Approximate values: calculated results with some random noise added.

For a system consisting of substitutional Bi on the N site at the AlN/GaN(0001) interface (2D concentration of 2.85×10¹⁴ atoms per cm²), the approximate r2SCAN meta-GGA interface segregation energy with respect to a bulk-like site in AlN is -2.17 eV.
Here the energy at the top of the highest solute-atom jump for Ge migration by the vacancy mechanism in La2O3 (P-3m1, hexagonal, on La's site, paired with a vacancy of La, charge -2) (remark: The lowest form's or the saddle's largest moves, in the smaller cell and then in HSE06, add up to over 0.8 Å, so HSE06's value is less sure) is given by approximate r2SCAN meta-GGA as about 1.9 eV.
Here the VBO (HgI2 relative to MgAl2Se4) for monolayer MgAl2Se4 stacked on monolayer HgI2 (remark: this method failed a lab check: barrier for holes) is given by approximate r²SCAN+rVV10 with HSE06 band edges as about -1.32 eV.
In the case of Zr interstitial migration in gallium(III) antimonide (GaSb) (charge state +2, unpaired electrons: 2) (remark: If the spin changes on the way, to 0 unpaired electrons, the barrier in r2SCAN could be as low as 1.59 eV), the 3D migration barrier from approximate r2SCAN meta-GGA is about 1.81 eV.
The predicted E(impurity in Si0.5Ge0.5) − E(impurity in Si) for the Si0.5Ge0.5/Si(001) heterojunction with Bi on an interfacial Ge or Si site (2D concentration of 1.69×10¹⁴ atoms per cm²) (remark: the alloy is an ordered stand-in), using approximate HSE06 hybrid DFT, is about -0.05 eV.
The table lists the approximate r²SCAN with HSE06 band edges p-SBH for Ge(111) with an YAs overlayer (remark: this method failed its lab check) as 0.5 eV.
